Formula & Symmetry & Method & Imaginary dielectric function ε$_2$ (interband only) at 1.5 eV \\
\hline
tetragonal LaGeAl$_6$ & P4/mmm & ML-r2SCAN & 36.8 \\
rhombohedral Ta$_3$Ti$_9$Ga$_4$Ni$_2$ & R3m & ML-r2SCAN & 30.1 \\
La3Ta2Fe2Ge2 & P-3 & ML-r2SCAN & 24.1 \\
tetragonal Sc$_4$Pd$_5$In & P4/mmm & ML-r2SCAN & 9.6 \\
monoclinic Hf$_4$Fe$_2$Pd$_{15}$Pt$_3$ & Pm & ML-r2SCAN & 30.4 \\
Mo3As & Cmcm & ML-r2SCAN & 36.8 \\
orthorhombic Yb$_7$Mo$_5$ & Cmmm & ML-r2SCAN & 24.7 \\
Ba2AgZnSn2 & P-6m2 & ML-r2SCAN & 18.5 \\
orthorhombic HfTiGe$_4$ & Amm2 & ML-r2SCAN & 29.8 \\
cubic TiIr$_3$ & Pm-3m & ML-r2SCAN & 26.5 \\
tetragonal Ti$_2$Pd$_3$Au & P4mm & ML-r2SCAN & 17.3 \\
tetragonal La$_4$PtSr & P4/mmm & ML-r2SCAN & 26.6 \\
hexagonal CeAlGa & P6$_3$/mmc & ML-r2SCAN & 22.6 \\
tetragonal Sn$_2$Au$_3$Ga$_4$Cr & P-4m2 & ML-r2SCAN & 36.5 \\
trigonal La$_2$Pd$_6$Al & P-3m1 & ML-r2SCAN & 18.9 \\
hexagonal Mg$_2$WB$_6$ & P6/mmm & ML-r2SCAN & 8.2 \\